Cs3In2GaI6F2 (space group #2) by ML-r2SCAN+rVV10 → rigidity modulus 4.9 GPa
NaGaO2 (space group #122) by ML-r2SCAN+rVV10 → rigidity modulus 31.1 GPa
BeIn4As4Te (space group #9) by ML-r²SCAN → rigidity modulus 30.5 GPa
Sr10BeGa2Pd2 (space group #160) by ML-r2SCAN+rVV10 → rigidity modulus 9.8 GPa
Fe3Be2Si3 (space group #123) by ML-r²SCAN → rigidity modulus 165 GPa
Th2Pt2Ga (space group #127) by ML-r²SCAN → rigidity modulus 35.4 GPa
Ca2Sc2Bi2B4W3Au2 (space group P63mc) by ML-r²SCAN → rigidity modulus 59 GPa
LuNiSn (space group #62) by ML-r²SCAN → rigidity modulus 48.1 GPa